# Output of a DFT surrogate (not calculations)

ML-PBEsol predicts that the (0001) facet of Ga₂Pd₃Te₂ (space group R3̄m) has a work function of 4.73 eV.

ML-r2SCAN predicts that the (112) facet of Ag₂Ti₃ (space group I4/mmm) has a work function of 3.80 eV.

ML-r2SCAN predicts that the (211) facet of GaRu₃Ti₄ (space group P4/mmm) has a work function of 3.88 eV.

ML-r2SCAN gives the (0001) surface of Y2Ru3Zn (space group R-3m) a work function of 2.84 eV.

ML-PBEsol gives the (013) surface of Po3ON (space group Fddd) a work function of 4.16 eV.

ML-r2SCAN predicts that the (112) facet of Sn₆InPt₃ (space group I4/mmm) has a work function of 4.29 eV.

ML-r2SCAN+rVV10 predicts that the (131̄) facet of CoRh₂S₄ (space group C2/m) has a work function of 5.47 eV.

ML-r2SCAN gives the (001) facet of Co₃₀Zn₂Al₁₆Nb₄Ba₃ (space group P4mm) a work function of 2.05 eV.

ML-r2SCAN predicts that the (041) facet of BeNb (space group Cmcm) has a work function of 4.45 eV.

ML-r2SCAN gives the (213̄1) facet of Y₃Sc₂Ge₄As₃Pt (space group P6̄m2) a work function of 4.03 eV.

ML-r2SCAN+rVV10 predicts that the (013) surface of VPd5Cu4 (space group Pmma) has a work function of 4.88 eV.

ML-r2SCAN gives the (010) surface of YFeIn4 (space group Cmcm) a work function of 4.16 eV.